Estimated by a model fitted to DFT

Compound  Symmetry  Case  Method  Remark  Result
monoclinic gallium sesquioxide  -  carbon atom occupying a gallium lattice site adjacent to a nitrogen atom occupying an oxygen lattice site  ML-estimated HSE  shallow levels aren't counted  transition level below conduction band (+4/+2) 2.86 eV
diindium trioxide  No. 206  nickel–vacancy pair moving on the indium sublattice, bixbyite, 3- charge state  surrogate r²SCAN  -  migration barrier 1.85 eV
wurtzite AlN  P63mc  Mg on Al's site next to W on Al's site  ML-predicted HSE  -  binding energy (positive if they attract) (Mg_Al(-1) + W_Al(-1) → Mg_Al–W_Al(-2)) -0.42 eV
WSe2  P63/mmc  Cu migration by the interstitial mechanism, bulk 2H, charge +1  ML-r²SCAN  -  migration barrier 0.61 eV